Approximate values: calculated results with some random noise added.

Going by approximate DFT (r2SCAN), the energy relative to the main interface site (as an interstitial, in the interface) for the Na interstitial at the interface between Si₀.₇₅Ge₀.₂₅ and the Si(001) substrate (1.69×10¹⁴ per cm²) (remark: the alloy is an ordered stand-in) should be about 0.07 eV.
Modelling the Ge/Si(001) heterojunction with F incorporated interstitially at the interface (1.69×10¹⁴ per cm²) with approximate DFT (r2SCAN), one finds that the energy relative to the main interface site (as an interstitial, in the interface) is about 0.0 eV.
The predicted energy relative to the main interface site (as an interstitial, in the interface) for the hydrogen interstitial at the interface between AlAs and the GaAs(001) substrate (1.56×10¹⁴ per cm²) (remark: a nearly equal site gives another shift), using approximate DFT (r2SCAN), is 0.0 eV.
Turning to the H interstitial at the interface between Si₀.₅Ge₀.₅ and the Si(111) substrate (1.95×10¹⁴ per cm²) (remark: the alloy is an ordered stand-in), the approximate DFT (r2SCAN) energy relative to the main interface site (as an interstitial, in the interior of Si0.5Ge0.5) amounts to -0.01 eV.
